Surrogate-model predictions

[ML-r²SCAN] triclinic Cr5In2FeCu2Se12 (space group P1): transverse contraction ratio = 0.325
[ML-r²SCAN] monoclinic Na3SrSn2Au4 (space group Cm): ρλ product along the best axis = 21.2 ×10⁻¹⁶ Ω m²
[ML-r²SCAN] MgNiAs (space group P63/mmc): energy width ΔE of the hyperbolic window = 0.001 eV
[ML-r²SCAN] orthorhombic Ni2Cu (space group Immm): imaginary part of the interband dielectric function at 0.5 eV = 64
[ML-r²SCAN] Rb2Bi(IO3)5 (space group C2/c), at 300 K: κ_lat (c axis) = 0.90 W/m-K
[ML-r²SCAN] orthorhombic ZrGa2Si (space group Cmcm): imaginary part of the interband dielectric function at 3 eV = 24.0
[ML-r2SCAN+rVV10] AuLa4 (space group Pmna): ħω_p,min = 1.93 eV
[ML-r²SCAN] monoclinic Ba3Sr2 (space group P2_1/m): density = 3.12 g cm⁻³